Estimated by a model fitted to DFT

| formula | theory | remark | work of separation [J/m²] |
|---|---|---|---|
| film of D0a TaNi₃ (001) on monoclinic In₂Ge₂O₇ (010) | ML-predicted r²SCAN+rVV10 | this method failed a lab check: work of separation | 2.11 |
| R-3m PtCoO2(01-12) on Cmcm NbB(111) | ML-predicted r²SCAN+rVV10 | - | 3.26 |
| film of fcc Pt (100) on orthorhombic LaRh (001) | ML-predicted r²SCAN+rVV10 | - | 4.05 |
| film of L12 ScRh₃ (110) on cubic K₂O (110) | ML-predicted r²SCAN+rVV10 | this method failed a lab check: work of separation | 1.34 |
| film of tetragonal Sn (110) on cubic ZrRh₃ (100) | ML-predicted r²SCAN+rVV10 | - | 3.65 |
| film of hexagonal Ru (0001) on hexagonal Zr₅Ge₃ (101̄0) | ML-predicted r²SCAN+rVV10 | - | 4.49 |
| P41212 SiO2(001) on P2/c ScTaO4(110) | ML-predicted r²SCAN+rVV10 | - | 2.21 |
| film of hexagonal CuS (0001) on orthorhombic Ag₃AsS₄ (010) | ML-predicted r²SCAN+rVV10 | this method failed a lab check: work of separation | 0.73 |
| film of tetragonal TiAl₃ (101) on tetragonal ZrSiS (001) | ML-predicted r²SCAN+rVV10 | - | 1.52 |
| Na (110)/TaN-ended ε-Fe2N-structured Ta₂N (1̄21̄1) interface | ML-predicted r²SCAN+rVV10 | this method has passed no lab check, and failed one on pairs that react | 1.21 |
| film of antiperovskite Ti₃AlN (100) on monoclinic HfTe₃ (001) | ML-predicted r²SCAN+rVV10 | - | 1.57 |
| film of β-Mo₂N (101) on c-BN (110) | ML-predicted r²SCAN+rVV10 | this method failed a lab check: work of separation | 2.8 |
| film of body-centered tetragonal In (101) on fcc Al (100) | ML-predicted r²SCAN+rVV10 | - | 1.29 |
| film of cubic Xe (100) on orthorhombic Sr₂Ta₂O₇ (010) | ML-predicted r²SCAN+rVV10 | - | 0.16 |
| film of orthorhombic HfTe₅ (010) on orthorhombic Bi₂O₂S (021) | ML-predicted r²SCAN+rVV10 | this method failed a lab check: work of separation | 0.37 |
| C2/m TaAs2(20-1) on Fm-3m Pb(100) | ML-predicted r²SCAN+rVV10 | - | 1.25 |
| film of cubic MgTe₂ (100) on cubic RbI (100) | ML-predicted r²SCAN+rVV10 | - | 0.27 |
| film of hexagonal Be (101̄0) on B2 TiTc (111) | ML-predicted r²SCAN+rVV10 | - | 4.78 |
| film of C49 ZrSi₂ (021) on orthorhombic Sr₂PdO₃ (001) | ML-predicted r²SCAN+rVV10 | this method failed a lab check: work of separation | 1.27 |
| film of trigonal SrMg₂N₂ (0001) on tetragonal CuAlS₂ (101) | ML-predicted r²SCAN+rVV10 | - | 1.22 |
| R32 Ni3S2(10-11) on Pm-3m TbHg(110) | ML-predicted r²SCAN+rVV10 | - | 2.31 |
| film of trigonal CaZn₂As₂ (0001) on cubic MgS (100) | ML-predicted r²SCAN+rVV10 | - | 0.62 |
| film of rhombohedral Al₂O₃ (0001) on ε-ZnO₂H₂ (010) | ML-predicted r²SCAN+rVV10 | - | 1.93 |
| Fm-3m Co2FeSi(111) on C2/m Ni3Sn4(001) | ML-predicted r²SCAN+rVV10 | - | 3.59 |